Estimated by a model fitted to DFT

compound & method & remark & work of separation [J/m²] \\
\hline
P-6m2 MoP(10-10) on F-43m GaAs(100) & ML-estimated r2SCAN+rVV10 & this method failed a lab check: work of separation & 1.23 \\
orthorhombic scandium monosilicide (010)/tetragonal ditantalum silicide (211) interface & ML-estimated r2SCAN+rVV10 & - & 3 \\
R-3m B13C2(0001) on Fd-3m MgAl2O4(111) & ML-estimated r2SCAN+rVV10 & this method failed a lab check: work of separation & 3.62 \\
trigonal MgBe$_{2}$N$_{2}$(0001)/zinc-blende beryllium telluride (111)B interface & ML-estimated r2SCAN+rVV10 & - & 0.76 \\
Fm-3m Rh2P(111) on P63/mmc Co(10-11) & ML-estimated r2SCAN+rVV10 & - & 2.93 \\
hexagonal Nb$_{2}$AlC(0001)/monoclinic molybdenum dioxide (100) interface & ML-estimated r2SCAN+rVV10 & - & 3.29 \\
tetragonal Zr$_{2}$Ni(101)/tetragonal Nb$_{3}$B$_{2}$(100) interface & ML-estimated r2SCAN+rVV10 & - & 4.43 \\
P4/mbm Hf3Si2(111) on Pnnm CuSe2(001) & ML-estimated r2SCAN+rVV10 & - & 3.76 \\
hexagonal niobium diselenide (0001)/hexagonal magnesium diboride (10$\bar{1}$1) interface & ML-estimated r2SCAN+rVV10 & - & 1.2 \\
α-Pt$_{2}$Si(100)/cubic zinc aluminate (100) interface & ML-estimated r2SCAN+rVV10 & this method failed a lab check: work of separation & 1.63 \\
P-3m1 HfTe2(0001) on C2/m Ti8Se3(001) & ML-estimated r2SCAN+rVV10 & - & 1.18 \\
hexagonal titanium diboride (10$\bar{1}$2)/orthorhombic zinc orthostannate (010) [spinel (110)] interface & ML-estimated r2SCAN+rVV10 & this method failed a lab check: work of separation & 3.94 \\
fcc cobalt(111)/orthorhombic Ta$_{5}$B$_{6}$(010) interface & ML-estimated r2SCAN+rVV10 & - & 5.76 \\
hexagonal molybdenum mononitride (10$\bar{1}$0)/oP$_{10}$-CrB$_{4}$(100) interface & ML-estimated r2SCAN+rVV10 & - & 5.16 \\
monoclinic Zn$_{3}$Mo$_{2}$O$_{9}$(10$\bar{2}$)/orthorhombic Ba$_{2}$ZnSb$_{2}$(010) interface & ML-estimated r2SCAN+rVV10 & - & 0.86 \\
fcc nickel(110)/cubic zirconia(111) interface & ML-estimated r2SCAN+rVV10 & this method failed a lab check: work of separation & 1.55 \\
tetragonal titanium aluminide (101)/orthorhombic barium titanate (100) interface & ML-estimated r2SCAN+rVV10 & this method failed a lab check: work of separation & 2.2 \\
silica(100) [I$\bar{4}$2d]/ferroelectric orthorhombic hafnium oxide (110) interface & ML-estimated r2SCAN+rVV10 & - & 2.74 \\
rhombohedral RbErO$_{2}$(10$\bar{1}$4)/phase III potassium nitrate (11$\bar{2}$0) interface & ML-estimated r2SCAN+rVV10 & - & 0.6 \\
P6/mmm FeSn(20-21) on Cmcm CrB(111) & ML-estimated r2SCAN+rVV10 & - & 3.04 \\
zirconium(0001) on top of hafnium monosilicide (210) (FeB type) & ML-estimated r2SCAN+rVV10 & this method has passed no lab check, and failed one on pairs that react & 3.78 \\
titanium disilicide (001) [Fddd]/orthorhombic distrontium silicide (010) interface & ML-estimated r2SCAN+rVV10 & this method failed a lab check: work of separation & 1.88 \\
tin selenide (100) [Pnma]/hexagonal CaAgAs(10$\bar{1}$0) interface & ML-estimated r2SCAN+rVV10 & - & 0.9 \\
cubic YPt$_{3}$(111)/CsCl-type SmRh(110) interface & ML-estimated r2SCAN+rVV10 & - & 3.15 \\
hexagonal niobium gallium carbide (10$\bar{1}$0)/rhombohedral barium hexafluorosilicate (11$\bar{2}$0) interface & ML-estimated r2SCAN+rVV10 & this method failed a lab check: work of separation & 0.34 \\
Pm-3m Ti3InN(100) on R-3m AgScO2(01-12) & ML-estimated r2SCAN+rVV10 & this method failed a lab check: work of separation & 2.21 \\
cubic zirconium carbide (100)/cubic potassium bromide (100) interface & ML-estimated r2SCAN+rVV10 & this method failed a lab check: work of separation & 0.4 \\
hcp osmium(0001)/tetragonal AlInP$_{2}$(112) [zincblende (110)] interface & ML-estimated r2SCAN+rVV10 & this method failed a lab check: work of separation & 3.07 \\
C2/m Ga4GeO8(20-1) on Fm-3m K2S(111) & ML-estimated r2SCAN+rVV10 & - & 0.49 \\
P63/mmc Be(0001) on P21/c As2Se3(010) & ML-estimated r2SCAN+rVV10 & this method failed a lab check: work of separation & 0.33 \\
1:2 ordered perovskite barium magnesium niobate (11$\bar{2}$0)/cubic magnesium ditelluride (110) interface & ML-estimated r2SCAN+rVV10 & - & 0.79 \\
orthorhombic gold(III) oxide (100)/orthorhombic rubidium trisulfide (110) interface & ML-estimated r2SCAN+rVV10 & - & 1.15 \\